Rough figures, taken from calculations and perturbed at random

The Sn_Ga substitutional defect paired with Li on the Ga sublattice at nearest-neighbour distance in wurtzite GaN was studied in approximate HSE06, where its equilibrium binding energy at the valence band's top equals 0.12 eV. Within approximate HSE06, a nearest-neighbor pair of Nb on the Hf site and substitutional N on the O sublattice in monoclinic HfO2 (space group P21/c) is found to have a binding energy of the complex formed via N_O(+2) + Nb_Hf(+1) → N_O–Nb_Hf(+3) of -0.2 eV.